Estimates for ideal, clean interfaces

Within surrogate r2SCAN+rVV10, YGe(111) (Cmcm) grown on NiTe₂(0001) (P3̄m1) is found to have a work of separation W_sep of 1.1 J m⁻². Within surrogate r2SCAN+rVV10, Pm-3m LuPd(100) on Ibam Ti6Ge5(010) is found to have a work of separation W_sep of 2.9 J m⁻².